The following values are all machine-learning estimates of the named functional's results, rather than calculations or measurements. Some random noise has been added.

The predicted neutral-pair binding energy for one Br atom in place of a host Ge atom and the Cr_Si substitutional defect on neighbouring sites in SiGe, ordered as zinc blende (the real alloy is random), using ML-predicted HSE06, is 2.11 eV.
Note on rhombohedral LaAlO3 with an interstitial F atom sitting right next to substitutional Ag on the La site: neutral binding energy (referenced to the two isolated neutral defects, positive if pairing is favoured) with ML-predicted HSE06 is 0.3 eV.
The entry for the W(110)/Ti-ended Ti5Si3(0001) (Mn5Si3 structure) boundary decorated with 6.3 atoms/nm² of O (remark: this method has passed no lab check, and failed one on pairs that react) records the ML-predicted r2SCAN+rVV10 work of separation (relaxed, with the impurity staying on whichever surface gives the lower energy) as 2.2 J/m².
[ML-predicted HSE06] The neutral-interstitial binding energy for the vacancy-centred Bi4V cluster in silicon after capturing an extra Li atom between lattice sites is about 1.0 eV.
Turning to the complex formed when one Fe atom in an interstitial position joins a dopant-vacancy complex of composition P3V in silicon, the ML-predicted HSE06 capture energy (drop in energy on adding one neutral interstitial to the neutral cluster) amounts to about 3.32 eV.
The ML-predicted r2SCAN+rVV10 data give the relaxed interfacial work of separation for an overlayer of Na(110) on ZrO2(210) (polar orthorhombic hafnia structure) with 1.3e15 atoms/cm² of Zr at the buried interface (remark: this method failed a lab check: a work of adhesion's change between two substrates) as 0.8 J/m².
The ML-predicted r2SCAN value of the interfacial work of separation (both surfaces relaxed, impurity retained by the one that binds it more strongly) for an overlayer of Os(0001) on ZnO(10-10) (wurtzite structure) with O at a coverage of 3/4 ML at the buried interface (remark: not checked against measurements) is 0.42 J/m2.
As for TiN(001)/OsO2(110) (rutile structure) with an amount of C equivalent to 0.20 ML between film and substrate (remark: this method has passed no lab check, and failed one on pairs that react), the relaxed work of separation (cost per unit area of detaching the film, with the impurity on the more favourable face) with ML-predicted r2SCAN+rVV10 comes out at about 3.1 J/m2.
In ML-predicted HSE06, the sequential binding energy (energy with which the preformed neutral cluster holds one further neutral interstitial) associated with germanium containing the Zn_i defect attached to a complex of one vacancy and two Sn on adjoining lattice sites is 3.8 eV.
At the ML-predicted HSE06 level, the binding energy (neutral pair relative to its separate neutral parts, positive if bound) for the first-neighbour pair formed by Ta occupying one In site and the Pt-on-In substitution in InP is about 0.61 eV.
For Ta2Si(112) (CuAl2 structure) coated with CuAu(101), with P at an areal density of 5.7 nm^-2 at the boundary (remark: this method has passed no lab check, and failed one on pairs that react), ML-predicted r2SCAN+rVV10 gives the work of separation (relaxed separated slabs minus the joined interface, per unit area, with the impurity on its preferred side) as 1.6 J/m².
With exchange and correlation described by ML-predicted HSE06, the neutral-state binding energy for the Zn-on-Sr substitution in the first coordination shell of Be occupying one Ti site in SrTiO3 (I4/mcm) is about 0.76 eV.
Checked the ML-predicted r2SCAN work of separation (relaxed, with the impurity staying on whichever surface gives the lower energy) for the Sn(100)/TiSi(001) (FeB structure) boundary decorated with Mn at an areal density of 9.9 nm^-2 (remark: not checked against measurements) and got about 3.09 J/m².
With ML-predicted r2SCAN, the segregation energy (negative when the best interface site is more stable than a site inside the semiconductor) for substitutional As at the Si(001) face beneath a layer of Zr5Pb3 (remark: an idealized interface) is about -1.4 eV.
For a single Mg atom replacing Si sitting between the amorphous Al0.5Ca0.5O0.91N0.23 film and the Si3Ge(001) surface (remark: an idealized interface; a learned potential made the glass), the segregation energy (minimum dopant energy over interface sites minus its energy within the semiconductor) at the ML-predicted r2SCAN level of theory is about -1.9 eV.
With ML-predicted HSE06, the pairing energy (isolated neutral defects minus neutral pair, positive if bound) for the nearest-neighbour configuration of interstitial H and one Cu atom in place of a host B atom in BN (F-43m) is 4.2 eV.
